Surrogate-model predictions

Formula; Method; Remark; Result
Ta2Ni (211)/Pd16S7 (110) junction; ML-predicted r2SCAN+rVV10; -; work of interfacial separation 4.3 J/m²
TiB2 (10-12)/Pd (111) junction; ML-predicted r2SCAN+rVV10; -; work of interfacial separation 4.4 J/m²
P3121 BaZnO2(0001) on R-3c Al6Ge5(10-11); ML-predicted r2SCAN+rVV10; -; work of interfacial separation 1.7 J/m²
CuAu(101) on V-ended V3Si(111) (A15 structure); ML-predicted r2SCAN+rVV10; this method has passed no lab check, and failed one on pairs that react; work of separation (WoS) 3.5 J/m²